ML estimates for real and hypothetical materials (not simulated directly)

Calculations on Sr2RhGe (P2_1/m, no. 11) with ML-r²SCAN yield an elastic constant (C13) of 27 GPa.

Calculations on Hf2Tl3Si2 (C2/m, no. 12) with ML-r²SCAN yield an elastic constant (C13) of 50 GPa.

With ML-r²SCAN, we obtain for Mg3CaPtO6 (R-3c, no. 167) an elastic constant (C13) of 81 GPa.

Calculations on Ca2SnTe4 (P21/m) with ML-r²SCAN+rVV10 yield an elastic constant (C13) of 20 GPa.

Calculations on Zr20As7 (R-3, no. 148) with ML-r²SCAN yield an elastic constant (C13) of 77 GPa.

With ML-r²SCAN, we obtain for Zr3Mn2Cu (C2) an elastic constant (C13) of 61 GPa.

Calculations on BaFIrP2 (I-4m2, no. 119) with ML-r²SCAN yield an elastic constant (C13) of 50 GPa.

Calculations on Pr3Y2ThNi24N6 (I-4m2, no. 119) with ML-r²SCAN yield an elastic constant (C13) of 122 GPa.

Calculations on ScRh6Ga (P4/mmm) with ML-r²SCAN yield an elastic constant (C13) of 185 GPa.

With ML-r²SCAN, we obtain for VMnRh6 (P4/mmm, no. 123) an elastic constant (C13) of 189 GPa.

With ML-r²SCAN, we obtain for Zr2TiGe (P2_1/m, no. 11) an elastic constant (C13) of 76 GPa.

Calculations on LiCuZnSiTe4 (I-4) with ML-r²SCAN+rVV10 and r²SCAN yield an elastic constant (C13) of 37 GPa.

With ML-r²SCAN, we obtain for Ca2MgCo4Sn3 (P-4m2) an elastic constant (C13) of 54 GPa.

Calculations on Mg7Mo2O8(OH)6 (P6_3, no. 173) with ML-r²SCAN yield an elastic constant (C13) of 49 GPa.

With ML-r²SCAN, we obtain for CaMg9Zn3 (C2/m, no. 12) an elastic constant (C13) of 23 GPa.

With ML-r²SCAN, we obtain for Ba2RhIn2 (C2/m, no. 12) an elastic constant (C13) of 20 GPa.